Properties predicted by machine learning for known or invented materials (not simulated directly):

a-Si$_{39}$S$_{37}$Te$_{24}$ by ML-r2SCAN+rVV10 (remark: a learned potential made the glass) => Young's modulus 17.3 GPa
a-Ga$_{41}$In$_{17}$Te$_{42}$ by ML-r2SCAN+rVV10 (remark: a learned potential made the glass) => Young's modulus 39.7 GPa
amorphous 69.3SiO$_{2}$–17.6P$_{2}$O$_{5}$–13.1Al$_{2}$O$_{3}$ (mol%) by ML-r2SCAN+rVV10 (remark: a learned potential made the glass) => Young's modulus 64 GPa
amorphous 58Y$_{2}$O$_{3}$–42Al$_{2}$O$_{3}$ (mol%) by ML-r2SCAN+rVV10 (remark: a learned potential made the glass) => Young's modulus 119 GPa
a-Si$_{0.64}$Al$_{0.31}$Ca$_{0.05}$O$_{0.842}$N$_{0.635}$ by ML-r2SCAN+rVV10 (remark: a learned potential made the glass) => Young's modulus 155 GPa
amorphous Zn50Ge31W19 oxide by ML-r2SCAN+rVV10 (remark: a learned potential made the glass) => Young's modulus 65 GPa
amorphous 34.6La$_{2}$O$_{3}$–19.2Al$_{2}$O$_{3}$–29.2SiO$_{2}$–16.9HfO$_{2}$ (mol%) by ML-r2SCAN+rVV10 (remark: a learned potential made the glass) => Young's modulus 91 GPa
amorphous 56.1ZrO$_{2}$–38.1SrO–5.8La$_{2}$O$_{3}$ (mol%) by ML-r2SCAN+rVV10 (remark: a learned potential made the glass) => Young's modulus 89 GPa
a-Mg$_{14}$Si$_{28}$Se$_{58}$ by ML-r2SCAN+rVV10 (remark: a learned potential made the glass) => Young's modulus 24.2 GPa
amorphous 75ZrO$_{2}$–21SiO$_{2}$–4HfO$_{2}$ (mol%) by ML-r2SCAN+rVV10 (remark: a learned potential made the glass) => Young's modulus 122 GPa
amorphous 24.8In$_{2}$O$_{3}$–21.2Ga$_{2}$O$_{3}$–38ZnO–16.1SnO$_{2}$ (mol%) by ML-r2SCAN+rVV10 (remark: a learned potential made the glass) => Young's modulus 108 GPa
amorphous Hf45P19Al18Bi18 oxide by ML-r2SCAN+rVV10 (remark: a learned potential made the glass) => Young's modulus 94 GPa
Ni$_{80}$Co$_{11}$Zr$_{9}$ metallic glass by ML-r²SCAN (remark: a learned potential made the glass; the modulus is about 15% above a fully relaxed glass's) => Young's modulus 130 GPa
amorphous Hf67Ta26B7 oxide by ML-r2SCAN+rVV10 (remark: a learned potential made the glass) => Young's modulus 129 GPa
a-Si$_{54}$N$_{12}$H$_{18}$C$_{16}$ (density 2.229 g/cm³) by ML-r2SCAN+rVV10 (remark: a learned potential made the glass) => Young's modulus 118 GPa
amorphous 57.8SiO$_{2}$–35.3BaO–7Al$_{2}$O$_{3}$ (mol%) by ML-r2SCAN+rVV10 (remark: a learned potential made the glass) => Young's modulus 57 GPa
amorphous 57.6SiO$_{2}$–28.3BaO–4.7Al$_{2}$O$_{3}$–9.4MgO (mol%) by ML-r2SCAN+rVV10 (remark: a learned potential made the glass) => Young's modulus 61 GPa
amorphous 65.6SnO$_{2}$–23.3SiO$_{2}$–11.1In$_{2}$O$_{3}$ (mol%) by ML-r2SCAN+rVV10 (remark: a learned potential made the glass) => Young's modulus 107 GPa
amorphous Hf70Al23Y7 oxide by ML-r2SCAN+rVV10 (remark: a learned potential made the glass) => Young's modulus 150 GPa
amorphous Fe46Co47B7 by ML-r²SCAN (remark: a learned potential made the glass; the modulus is about 15% above a fully relaxed glass's) => Young's modulus 158 GPa
Fe$_{56}$P$_{19}$Mo$_{25}$ metallic glass by ML-r²SCAN (remark: a learned potential made the glass; the modulus is about 15% above a fully relaxed glass's) => Young's modulus 157 GPa
a-Si$_{0.84}$Zr$_{0.16}$O$_{0.461}$N$_{1.026}$ by ML-r2SCAN+rVV10 (remark: a learned potential made the glass) => Young's modulus 182 GPa
a-Ge$_{24}$Sb$_{17}$Te$_{52}$Se$_{7}$ by ML-r2SCAN+rVV10 (remark: a learned potential made the glass) => Young's modulus 22.3 GPa
amorphous Fe70B8Co15Ta7 by ML-r²SCAN (remark: a learned potential made the glass; the modulus is about 15% above a fully relaxed glass's) => Young's modulus 157 GPa
amorphous 51.3SnO$_{2}$–19.7Ga$_{2}$O$_{3}$–11.8Al$_{2}$O$_{3}$–17.1ZnO (mol%) by ML-r2SCAN+rVV10 (remark: a learned potential made the glass) => Young's modulus 129 GPa
amorphous 40.5In$_{2}$O$_{3}$–12.2Ga$_{2}$O$_{3}$–24.4SnO$_{2}$–22.9ZnO (mol%) by ML-r2SCAN+rVV10 (remark: a learned potential made the glass) => Young's modulus 111 GPa
amorphous Co65Ta22Cu13 by ML-r²SCAN (remark: a learned potential made the glass; the modulus is about 15% above a fully relaxed glass's) => Young's modulus 159 GPa
a-Hf$_{40}$As$_{5}$Te$_{23}$S$_{32}$ by ML-r2SCAN+rVV10 (remark: a learned potential made the glass) => Young's modulus 59 GPa
amorphous 42HfO$_{2}$–28ZrO$_{2}$–24GeO$_{2}$–6SiO$_{2}$ (mol%) by ML-r2SCAN+rVV10 (remark: a learned potential made the glass) => Young's modulus 117 GPa
a-ZnO$_{0.913}$N$_{0.058}$ by ML-r2SCAN+rVV10 (remark: a learned potential made the glass) => Young's modulus 87 GPa
amorphous Al60Nb32Fe6Si2 oxide by ML-r2SCAN+rVV10 (remark: a learned potential made the glass) => Young's modulus 120 GPa
amorphous 36.1HfO$_{2}$–34.8ZrO$_{2}$–14.8Y$_{2}$O$_{3}$–14.2Ta$_{2}$O$_{5}$ (mol%) by ML-r2SCAN+rVV10 (remark: a learned potential made the glass) => Young's modulus 127 GPa